| compound | functional | remark | W<sub>sep</sub> [J/m2] |
|---|---|---|---|
| Fe(OAg)<sub>2</sub> in bilayer form | ML-r²SCAN+rVV10 | this method failed a lab check | 0.43 |
| Nb<sub>2</sub>CuSe<sub>4</sub> in bilayer form | ML-r²SCAN+rVV10 | this method failed a lab check | 0.40 |
| CuSiTe in bilayer form | ML-r²SCAN+rVV10 | this method failed a lab check | 0.34 |
| GaNCs<sub>3</sub>F<sub>3</sub> in bilayer form | ML-r²SCAN+rVV10 | this method failed a lab check | 0.36 |
| bilayer CrAgAs2Te6 | ML-r²SCAN+rVV10 | this method failed a lab check | 0.35 |
| SeP<sub>2</sub> in bilayer form | ML-r²SCAN+rVV10 | this method failed a lab check | 0.29 |
| bilayer ZrCl2 | ML-r²SCAN+rVV10 | this method failed a lab check | 0.25 |
| PtI<sub>2</sub> in bilayer form | ML-r²SCAN+rVV10 | this method failed a lab check | 0.31 |
| PbSb<sub>2</sub>S<sub>4</sub> in bilayer form | ML-r²SCAN+rVV10 | this method failed a lab check | 0.29 |
| AlSe in bilayer form | ML-r²SCAN+rVV10 | this method failed a lab check | 0.22 |
| GeAs<sub>2</sub> in bilayer form | ML-r²SCAN+rVV10 | this method failed a lab check | 0.32 |
| MgCl<sub>2</sub> in bilayer form | ML-r²SCAN+rVV10 | this method failed a lab check | 0.17 |
| LuSe<sub>3</sub> in bilayer form | ML-r²SCAN+rVV10 | this method failed a lab check | 0.39 |
| ZnAl<sub>2</sub>Se<sub>4</sub> in bilayer form | ML-r²SCAN+rVV10 | this method failed a lab check | 0.32 |
| Ni(SeH)<sub>2</sub> in bilayer form | ML-r²SCAN+rVV10 | this method failed a lab check | 0.42 |
| In<sub>2</sub>TeI<sub>2</sub> in bilayer form | ML-r²SCAN+rVV10 | this method failed a lab check | 0.19 |
| SiPSe<sub>3</sub> in bilayer form | ML-r²SCAN+rVV10 | this method failed a lab check | 0.25 |
| CuTe<sub>2</sub>Br in bilayer form | ML-r²SCAN+rVV10 | this method failed a lab check | 0.31 |
| As<sub>2</sub>O<sub>3</sub> in bilayer form | ML-r²SCAN+rVV10 | this method failed a lab check | 0.28 |
| bilayer TlSiTe3 | ML-r²SCAN+rVV10 | this method failed a lab check | 0.31 |
| FeGeTe<sub>3</sub> in bilayer form | ML-r²SCAN+rVV10 | this method failed a lab check | 0.31 |
| CuCl<sub>2</sub> in bilayer form | ML-r²SCAN+rVV10 | this method failed a lab check | 0.21 |
| bilayer CdBr2 | ML-r²SCAN+rVV10 | this method failed a lab check | 0.18 |
| HgCdAsBr in bilayer form | ML-r²SCAN+rVV10 | this method failed a lab check | 0.36 |
| PdI2O6 in bilayer form | ML-r²SCAN+rVV10 | this method failed a lab check | 0.80 |
| MgHCl in bilayer form | ML-r²SCAN+rVV10 | this method failed a lab check | 0.26 |
| Hf<sub>5</sub>Ge<sub>2</sub>Se<sub>4</sub> in bilayer form | ML-r²SCAN+rVV10 | this method failed a lab check | 0.41 |
| TaNi<sub>2</sub>Te<sub>2</sub> in bilayer form | ML-r²SCAN+rVV10 | this method failed a lab check | 0.37 |
| SnSbO<sub>3</sub>F in bilayer form | ML-r²SCAN+rVV10 | this method failed a lab check | 0.42 |
| bilayer ZrTeS | ML-r²SCAN+rVV10 | this method failed a lab check | 0.28 |
| ZrTe<sub>3</sub> in bilayer form | ML-r²SCAN+rVV10 | this method failed a lab check | 0.38 |